Estimates for ideal, clean interfaces

Formula; Method; Work of separation (WoS) [J m⁻²]
La2GeI2(0001) (R-3m)/YOF(0001) (R-3m); ML-r2SCAN+rVV10; 0.18
P-3m1 Er2O2Se(01-11) on Fm-3m SrO(100); ML-r2SCAN+rVV10; 0.78